Estimates for ideal, clean interfaces

SrSn2As2(0001) (R-3m) on a BaAg5(10-10) (P6/mmm) substrate
functional: estimated r2SCAN+rVV10
work of separation: 0.89 J/m²

Y(0001) deposited on rock salt-structured TiC(110)
functional: estimated r2SCAN+rVV10
remark: this method has passed no lab check, and failed one on pairs that react
work of separation: 4.27 J/m²

VN(100) (Fm-3m) on a BPO4(100) (I-4) substrate
functional: estimated r2SCAN+rVV10
remark: this method failed a lab check: work of separation
work of separation: 0.47 J/m²

TiAl(101) (P4/mmm) on a BaMg2Sb2(0001) (P-3m1) substrate
functional: estimated r2SCAN+rVV10
remark: this method failed a lab check: work of separation
work of separation: 1.41 J/m²

ScSb(100) (Fm-3m) on a La2BiO2(101) (I4/mmm) substrate
functional: estimated r2SCAN+rVV10
work of separation: 0.86 J/m²

Au(100) (Fm-3m) on a KLaO2(10-14) (R-3m) substrate
functional: estimated r2SCAN+rVV10
remark: this method failed a lab check: work of separation
work of separation: 0.82 J/m²

Ir(100) (Fm-3m) on an AgScSe2(10-12) (P-3m1) substrate
functional: estimated r2SCAN+rVV10
remark: this method failed a lab check: work of separation
work of separation: 2.35 J/m²

TiN(001) deposited on rock salt-structured BaO(001)
functional: estimated r2SCAN+rVV10
remark: this method failed a lab check: a work of adhesion's change between two substrates
work of separation: 0.79 J/m²

Zr3Te(110) (I-4) on a Nb(110) (Im-3m) substrate
functional: estimated r2SCAN+rVV10
work of separation: 3.81 J/m²

CuCrO2(01-12) (R-3m) on a KZnF3(110) (Pm-3m) substrate
functional: estimated r2SCAN+rVV10
work of separation: 0.84 J/m²

I-4 Cu2ZnSnS4(100) on Ibam SiS2(010)
functional: estimated r2SCAN+rVV10
work of separation: 0.21 J/m²

ScSi(111) (Cmcm) on a NbC(100) (Fm-3m) substrate
functional: estimated r2SCAN+rVV10
work of separation: 2.06 J/m²

Nb2GaC(0001) (P63/mmc) on a TaC(100) (Fm-3m) substrate
functional: estimated r2SCAN+rVV10
work of separation: 3.92 J/m²

TaB2(0001) (P6/mmm) on a LaPt2(111) (Fd-3m) substrate
functional: estimated r2SCAN+rVV10
work of separation: 3.74 J/m²

Ta2C(0001) (P-3m1) on a LaCuO3(11-20) (R-3c) substrate
functional: estimated r2SCAN+rVV10
work of separation: 5.74 J/m²

P63/mmc Zr(0001) on P-4m2 AlInAs2(112) [zincblende (110)]
functional: estimated r2SCAN+rVV10
remark: this method failed a lab check: work of separation
work of separation: 2.41 J/m²

Fd-3m PrPt2(111) on Fm-3m Th(111)
functional: estimated r2SCAN+rVV10
work of separation: 2.96 J/m²

Y4C5(010) (Pbam) on a CoGe(100) (C2/m) substrate
functional: estimated r2SCAN+rVV10
work of separation: 3.12 J/m²

HfRu(111) (Pm-3m) on a ZrMo2O8(20-1) (C2/c) substrate
functional: estimated r2SCAN+rVV10
remark: this method failed a lab check: work of separation
work of separation: 2.67 J/m²

V2C(111) (Pbcn) on a LaZn5(11-21) (P6/mmm) substrate
functional: estimated r2SCAN+rVV10
work of separation: 3 J/m²

NaCl(100) (Fm-3m) on an OsAl2(001) (I4/mmm) substrate
functional: estimated r2SCAN+rVV10
work of separation: 0.33 J/m²

HfS2(0001) (P-3m1) on a RbLaS2(10-14) (R-3m) substrate
functional: estimated r2SCAN+rVV10
work of separation: 0.37 J/m²

P63mc CdS(10-10) on P-421m BaS3(101)
functional: estimated r2SCAN+rVV10
work of separation: 0.57 J/m²

V2GaC(0001) (P63/mmc) on a RbNdS2(10-14) (R-3m) substrate
functional: estimated r2SCAN+rVV10
remark: this method failed a lab check: work of separation
work of separation: 1.52 J/m²

Ru(0001) on Sb2O3(100) (valentinite structure)
functional: estimated r2SCAN+rVV10
remark: this method failed a lab check: a work of adhesion's change between two substrates
work of separation: 0.84 J/m²

GaAs(100) (F-43m) on an AlP(111)A (F-43m) substrate
functional: estimated r2SCAN+rVV10
work of separation: 1.2 J/m²

CuCrO2(1-102) (R-3m) on a BN(0001) (P63/mmc) substrate
functional: estimated r2SCAN+rVV10
work of separation: 0.46 J/m²

Cmce Bi2TeO6(010) on P-4m2 Si3Ge(110) [diamond structure (100)]
functional: estimated r2SCAN+rVV10
work of separation: 3.06 J/m²

Fm-3m PtSn2(110) on P63/mmc La(0001)
functional: estimated r2SCAN+rVV10
work of separation: 2.47 J/m²

Pd(110) (Fm-3m) on an AlInN2(100) (Pmc21) [wurtzite (11-20)] substrate
functional: estimated r2SCAN+rVV10
remark: this method failed a lab check: work of separation
work of separation: 2.51 J/m²

PtSn2(111) (Fm-3m) on a NaF(100) (Fm-3m) substrate
functional: estimated r2SCAN+rVV10
remark: this method failed a lab check: work of separation
work of separation: 0.26 J/m²

NbIr(100) (P4/mmm) on a Bi2GeTe4(0001) (R-3m) substrate
functional: estimated r2SCAN+rVV10
remark: this method failed a lab check: work of separation
work of separation: 2.04 J/m²